| Formula | Space group | System | Theory | Lattice thermal conductivity (c) [W/(m K)] |
|---|---|---|---|---|
| Nb2ZrPd4Sb4 | I-42m | at 300 K | ML-DFT (r2SCAN) | 8.1 |
| orthorhombic Ca3Ta2O8 (calcium tantalum oxide) | Cmce | absolute temperature 300 K | ML-DFT (r2SCAN) | 5.3 |
| CaSbO2(OH) | P21/c | at 300 K | ML-DFT (r2SCAN) | 3.12 |
| monoclinic Cs2K2HgAs2 (cesium potassium mercury arsenide) | C2/m | absolute temperature 300 K | ML-r2SCAN+rVV10 | 0.72 |
| hexagonal ZrBr2 (zirconium bromide) | P63/mmc | absolute temperature 300 K | ML-r2SCAN+rVV10 | 1.17 |
| Mn3PdO8 | R-3m | at 300 K | ML-r2SCAN+U+rVV10 | 8.4 |
| monoclinic U4Cu6Ni2PtO16 | C2/c | absolute temperature 300 K | ML-r2SCAN+U | 3.04 |
| triclinic Sn2Ge2Te3S | P-1 | absolute temperature 300 K | ML-r2SCAN+rVV10 | 0.81 |
| tetragonal Ba4Cu2WMoO12 | P4/m | absolute temperature 300 K | ML-DFT (r2SCAN) | 2.64 |
| monoclinic BeNi4O5 (beryllium nickel oxide) | C2/m | absolute temperature 300 K | ML-r2SCAN+U | 20.8 |
| monoclinic LiTa3O8 (lithium tantalum oxide) | C2/c | absolute temperature 300 K | ML-r2SCAN+rVV10 | 3.7 |
| LaSb2RhO8 | I41md | at 300 K | ML-DFT (r2SCAN) | 4.8 |
| tetragonal Mg3Al2P4 (magnesium aluminum phosphide) | P-42m | absolute temperature 300 K | ML-DFT (r2SCAN) | 6.1 |
| orthorhombic Ba5Se4S | Cmmm | absolute temperature 300 K | ML-r2SCAN+rVV10 | 5.7 |
| AgInSeS | R3m | at 300 K | ML-DFT (r2SCAN) | 0.77 |
| tetragonal ZnBiON | P4/nmm | absolute temperature 300 K | ML-DFT (r2SCAN) | 2.20 |